Predictions of a model fitted to DFT for materials that may not exist

| formula | symmetry | functional | electron-phonon resistivity at 300 K [μΩ cm] |
|---|---|---|---|
| LiRhNb | No. 216 | ML-r²SCAN | 39.6 |
| Cr7Ga2Co10Pd9 | I4/mmm | ML-PBEsol | 35.1 |